Estimates for ideal, clean interfaces

crystal  method  remark  work of separation [J/m²]
NiSi$_2$(111) grown on LaCuO$_2$(11$\bar{2}$0)  estimated r²SCAN+rVV10  this method failed a lab check: work of separation  1.2
Ba(110) deposited on Li$_3$PO$_4$(010)  estimated r²SCAN+rVV10  this method failed a lab check: a work of adhesion's change between two substrates  0.5
Li(110) grown on Nb$_3$Si$_2$(110)  estimated r²SCAN+rVV10  -  2.3
Cmcm YGe(111) on P4/nmm ZrSiS(001)  estimated r²SCAN+rVV10  -  1.2